These calculated values have been blurred a little, so none is exact.

Note that the approximate HSE06 E_b (Fermi energy at mid-gap, positive if bound) for a Zn_Ga-V_Ga pair in beta-gallium sesquioxide (C2/m, No. 12) (remark: Zn_Ga–v_Ga(-3) may not be converged; Zn_Ga–v_Ga can rearrange into a lower defect; the host may rearrange around v_Ga(-2); v_Ga can rearrange into a lower defect) is about -0.7 eV.
This section concerns a GaSb₀.₇₅As₀.₂₅/Ga₀.₆₈₇₅In₀.₃₁₂₅As heterostructure, (001) orientation, at the in-plane lattice constant of InP, whose conduction band offset ΔE_c (positive if lower in GaAs₀.₂₅Sb₀.₇₅) in approximate HSE06+SOC is -0.60 eV.
Property: valence band offset ΔE_v (positive if lower in GeH); system: monolayer GeH stacked on monolayer PtTeSe (remark: this method failed a lab check: barrier for holes); approximate r²SCAN+rVV10 with HSE06 band edges value: -0.6 eV.
Modelling a film of tetragonal CdZnTe₂(100) [zincblende (110)] on trirutile MgSb₂O₆(100) with approximate r²SCAN+rVV10 with HSE06 band edges, one finds that the conduction band offset ΔE_c (positive if lower in MgSb₂O₆) is 1.53 eV.
Note on a Σ9(114) grain boundary in Cu, second form, with S in hole 2: segregation energy per point defect with approximate r2SCAN is about 0.18 eV.
The approximate HSE06 (Ansatz, on a learned potential's structure, coarse mesh) number for the segregation energy per point defect of a Σ7(123) grain boundary in Mo with its tight atom taken out, in a 2-fold cell is about -1.64 eV.
Using approximate r²SCAN+rVV10 with HSE06 band edges, we find that the p-type barrier height for the cubic ScPt(110)/trigonal CaSb₂O₆(112̄0) contact (remark: this method failed a lab check: a barrier's change between two metals on one substrate) is 4.8 eV.
The (3-/-) thermodynamic transition level above the valence band edge obtained with approximate PBE0 for a La_Hf-Sr_Hf pair in monoclinic hafnium(IV) oxide (P2₁/c, No. 14) (remark: the host may rearrange around La_Hf–Sr_Hf(-1)) is 2.14 eV.
For the dopant segregation energy (interface minus Si bulk) of Sn replacing Ge or Si at the interface between Si₀.₅Ge₀.₅ and the Si(001) substrate (1.69 × 10¹⁴ atoms per square centimeter) (remark: the alloy is an ordered stand-in), approximate HSE06 yields about -0.06 eV.
